Compound	Space group	System	Method	Remark	Result
Ti3B2N	Immm	(010) surface	an ML model of the study of adsorption in HSE06+D4 (starting from r²SCAN's structures)	-	adsorption energy of Cl by HSE06+D4 -2.3 eV
Pr(0001)/RbIO3(11-20) stack	-	-	ML-r²SCAN+rVV10 with HSE06 band edges	this method failed a lab check; 4f levels left out	electron barrier 1.1 eV